# Predictions of a model fitted to DFT (not simulated directly)

The (101) surface of Mg3BeS4 in Pmn21 (from the bulk band edges) was studied in ML-hybrid DFT (HSE06), where its ionization energy equals 7.1 eV. Within ML-DFT (r2SCAN), tetragonal GeHfZnZr in No. 99 is found to have a bulk modulus of 124 GPa. The point defect V(Cu) (q = 0) in monoclinic Cu5FeS4 in No. 6 (at the Cu-rich extreme) was studied in ML-DFT (r2SCAN), where its formation energy equals 0.0 eV. Within ML-DFT (r2SCAN), SiO2 covered by crystalline Ti3TaN4 (remark: a learned potential made the glass; this method failed a lab check) is found to have an effective work function of 3.5 eV. cubic PbCu3O4 in No. 223 was studied in ML-DFT (r2SCAN), where its plasma frequency equals 1.7 eV. Sb(0001)/ζ-Fe2N-structured V2C(111) was studied in ML-r²SCAN+rVV10 (remark: this method failed a lab check), where its work of separation equals 2.0 J/m². The point defect N(S) in monoclinic SrAgScS3 in No. 11 (under the most favorable growth conditions for the defect) was studied in ML-r²SCAN+rVV10 with HSE06 band edges (remark: further charges may be stable), where its formation energy with Fermi level in mid gap equals 2.4 eV. Pt3Sn on a GaP(110) substrate was studied in ML-DFT (r2SCAN), where its interface energy equals 0.2 J/m². Within ML-r²SCAN+rVV10, amorphous Si43Hf24Sr23Al10 oxynitride with 41% N (remark: a learned potential made the glass) is found to have a density of 5.0 g/cm³. Within ML-r²SCAN+rVV10, monoclinic LiCuZnSnS4 in No. 12 is found to have a bulk modulus of 61 GPa. Al2O3 covered by largely disordered Al3Ir was studied in ML-DFT (r2SCAN) (remark: a learned potential made the glass), where its unrelaxed work of separation equals 2.3 J/m². The point defect Ge(P) in cubic Ga7AlP8 in No. 216 was studied in ML-hybrid DFT (HSE06) (remark: further charges may be stable), where its transition level above valence band (0/-1) equals 0.4 eV. The (010) facet of orthorhombic LaAlN2 in No. 33 was studied in ML-DFT (r2SCAN), where its surface energy equals 1.2 J/m². Within ML-DFT (r2SCAN), monoclinic BeIn2SiS4 in No. 5 is found to have a hole mass of 0.5 m_e. Within ML-hybrid DFT (HSE06), the point defect H(i) in trigonal Cu2ScGaO4 in No. 164 (remark: further charges may be stable) is found to have a transition level above valence band (+1/0) of 0.9 eV. A dilute Ag solute in Sn in I41/amd was studied in ML-DFT (r2SCAN), where its heat of solution from its element equals 0.4 eV. The point defect N(O) in triclinic TiSi2O6 in No. 2 was studied in ML-DD-RSH-CAM (remark: further charges may be stable), where its transition level above valence band (+1/0) equals 2.8 eV. Within ML-DFT (r2SCAN), the (101) facet of tetragonal MnCo5 in No. 123 is found to have a surface energy of 2.5 J/m². Within ML-r²SCAN and r²SCAN+rVV10, triclinic YSb3Te6 in No. 2 is found to have a static dielectric constant of 36. monoclinic C7H13N3O3 in No. 4 was studied in ML-r²SCAN+rVV10, where its formation energy equals -0.4 eV per atom. ML Sb2Te3/HfTe2 was studied in ML-r²SCAN+rVV10, where its unrelaxed work of separation equals 0.2 J/m². Within ML-r²SCAN+rVV10, the (112) facet of tetragonal Cs4CdSn2IBr9 in No. 107 is found to have a surface energy of 0.2 J/m². monoclinic Hg2Pt3Se8 in No. 12 was studied in ML-hybrid DFT (HSE06), where its estimated band gap equals 0.8 eV. Within ML-HSE06 with spin–orbit coupling, an InxGa1−xAs (x = 0.8125)/In0.625Al0.3125Ga0.0625As heterostructure on GaAs(001) (remark: this method failed a lab check) is found to have a hole barrier from the first layer into the second of 0.2 eV.